Rough figures, taken from calculations and perturbed at random

When the nearest-neighbour configuration of the Ga_Cd substitutional defect and a single Cl atom replacing Te in zinc-blende CdTe is calculated with approximate HSE06, the transition level above valence band (+2/0) is 0.98 eV.

When the S_C-C_i pair in 4H-SiC is calculated with approximate HSE06 (remark: S_C–C_i(0) has rearranged away from the named sites), the binding energy (positive if they attract) (between neutral defects) is 2.69 eV.

When the +3 state of Mn_i in tetragonal SrTiO3 (unpaired electrons: 4) is calculated with approximate HSE06, the long-range migration barrier (in all three dimensions) is 1.23 eV.

We ran approximate HSE06 on a nearest-neighbor pair of the indium vacancy and selenium on the phosphorus site in zinc-blende InP (remark: Se_P–v_In can rearrange into a lower defect) and found that its energy of the -1/-2 transition above the valence band top is 0.53 eV.

We ran approximate HSE06 on the first-neighbour pair formed by one Be atom in place of a host Al atom and B substituting for Al in wurtzite AlN in P63mc (remark: the host may rearrange around B_Al–Be_Al(+1)) and found that its transition level above valence band (+1/0) is -0.33 eV.

When C replacing a N atom next to Mg replacing a B atom in cubic BN is calculated with approximate HSE06, the stabilization energy of the pair in C_N(-1) + Mg_B(-1) → C_N–Mg_B(-2) is -2.53 eV.

We ran approximate HSE06 on C on O's site in α-Al2O3 and found that its location of ε(-1/-2) above the valence band edge is 5.62 eV.

When Zr at a site normally held by Y with substitutional Hf on the Y site as its nearest neighbour in bixbyite Y2O3 is calculated with approximate HSE06, the binding energy (positive if they attract) (Fermi level at mid-gap) is 0.1 eV.

When germanium in place of one silicon atom paired with a F_i interstitial in diamond cubic Si in Fd-3m is calculated with approximate HSE06, the binding energy for all-neutral constituents is -0.02 eV.

We ran approximate HSE06 on the nearest-neighbour configuration of substitutional Ba on the Hf site and the C_O substitutional defect in monoclinic HfO2 (remark: the host may rearrange around Ba_Hf–C_O(+6); Ba_Hf–C_O(+6) may not be converged; the host may rearrange around Ba_Hf–C_O(+4); Ba_Hf–C_O(+4) may not be converged) and found that its energy of the +6/+4 transition above the valence band top is 0.13 eV.

When the nearest-neighbour configuration of F at an interstitial site and H at an interstitial site in α-CaF2 is calculated with approximate HSE06, the transition level above valence band (0/-2) is 6.88 eV.

We ran approximate HSE06 on a Mg_Sc substitution paired with a Mg_Sc substitution in bixbyite Sc2O3 (remark: the host may rearrange around Mg_Sc–Mg_Sc(+1); the host may rearrange around Mg_Sc(+1)) and found that its defect-pair binding energy for Mg_Sc(0) + Mg_Sc(+1) → Mg_Sc–Mg_Sc(+1) is 0.8 eV.

When the Si_Al substitutional defect as a nearest neighbour of an empty As lattice site in cubic AlAs is calculated with approximate HSE06 (remark: Si_Al–v_As can rearrange into a lower defect), the binding energy (attraction positive) for Si_Al(+1) + v_As(+1) → Si_Al–v_As(+2) is 0.05 eV.

We ran approximate HSE06 on Ge on Zr's site next to Nb on Zr's site in monoclinic ZrO2 and found that its -1/-2 charge-state transition energy above the VBM is 4.66 eV.

We ran approximate HSE06 on a nearest-neighbor pair of Ca in place of one Ga atom and substitutional Be on the Ga sublattice in wurtzite GaN in P63mc (remark: the host may rearrange around Be_Ga–Ca_Ga(+1)) and found that its fixed-charge binding energy (q = +1) is 1.77 eV.

When the Zn-on-Sn substitution and the Zn-on-Sn substitution on neighbouring sites in rutile SnO2 in P42/mnm is calculated with approximate HSE06 (remark: the host may rearrange around Zn_Sn–Zn_Sn(+2)), the binding energy (positive if they attract) (Zn_Sn(+1) + Zn_Sn(+1) → Zn_Sn–Zn_Sn(+2)) is 1.72 eV.

We ran approximate HSE06 on As on B's site next to interstitial H in zinc-blende BAs and found that its complex binding energy with E_F at mid-gap is 1.82 eV.

We ran approximate HSE06 on a Ga_Zn substitution paired with a vacant Zn site in wurtzite ZnO and found that its binding energy (positive if they attract) (Ga_Zn(+1) + v_Zn(0) → Ga_Zn–v_Zn(+1)) is 0.51 eV.

We ran approximate HSE06 on N on As's site next to interstitial Li in zinc-blende GaAs in F-43m and found that its energy gain upon N_As(0) + Li_i(+1) → N_As–Li_i(+1) is -0.21 eV.

When Fe hopping via vacancies in YOF in R-3m (rhombohedral, on Y's site, paired with a vacancy of Y, charge -3, unpaired electrons: 5) is calculated with approximate r2SCAN, the long-range migration barrier (within the (0 0 1) plane) is 3.36 eV.

When the Ge_In-Mg_In pair in bixbyite In2O3 is calculated with approximate HSE06, the pair binding energy for a Fermi level at the conduction band's bottom is 0.25 eV.

When interstitial Ta with charge +5 in InGaZnO4 (ordered crystalline) is calculated with approximate r2SCAN (remark: The r2SCAN search in the smaller supercell gave a path whose top lies 0.4 eV above this path's highest saddle in that same cell; In r2SCAN a form with the displaced host atom further from the guest, or the host further rearranged, lies up to 1.2 eV below the lowest compact form), the migration barrier (along [0 1 0]) is 1.2 eV.

We ran approximate HSE06 on Li on Ga's site in β-Ga2O3 and found that its ε(0/-1) referenced to the valence band edge is 1.34 eV.

We ran approximate r2SCAN on He migration by the interstitial mechanism in MgO in Fm-3m (rock-salt, charge 0) and found that its diffusion barrier (in all three dimensions) is 0.41 eV.

We ran approximate HSE06 on La on Zr's site next to Y on Zr's site in HfZrO4 in Pc (an ordered alloy) (remark: the host may rearrange around La_Zr–Y_Zr(+2); the host may rearrange around La_Zr(+2)) and found that its binding energy (positive if they attract) (La_Zr(+2) + Y_Zr(0) → La_Zr–Y_Zr(+2)) is 0.9 eV.

When Li at an interstitial site in the first coordination shell of C substituting for O in α-quartz SiO2 is calculated with approximate HSE06 (remark: the host may rearrange around C_O–Li_i(+3); C_O–Li_i(+3) may not be converged; C_O–Li_i(+1) is lower with its parts further apart), the transition level above valence band (+3/+1) is 1.63 eV.

When a nearest-neighbor pair of a missing oxygen atom and nitrogen at an oxygen site in rhombohedral perovskite LaAlO3 is calculated with approximate HSE06, the binding energy for N_O(-1) + v_O(+2) → N_O–v_O(+1) is 0.39 eV.

When Ge on the La sublattice adjacent to the O monovacancy in A-type La2O3 is calculated with approximate HSE06, the +1/-1 thermodynamic level (from VBM) is 4.14 eV.

We ran approximate r2SCAN on As_P bound to a nearest-neighbour P vacancy [+1] in GaP (zinc-blende) and found that its rate-limiting migration barrier (in all three dimensions) is 3 eV.

We ran approximate HSE06 on Al replacing a Si atom next to Hf replacing a Si atom in β-Si3N4 (remark: some electrons of Al_Si–Hf_Si(-2) may be the host's own) and found that its -1/-2 charge-state transition energy above the VBM is 5.57 eV.

When a single La atom replacing Hf in the first coordination shell of N on the O sublattice in HfSiO4 in I41/amd is calculated with approximate HSE06, the location of ε(-1/-2) above the valence band edge is 2.89 eV.

When a vacancy on the selenium site paired with a selenium vacancy in 2H-WSe2 is calculated with approximate HSE06, the (0/-1) level measured from the valence band maximum is 0.67 eV.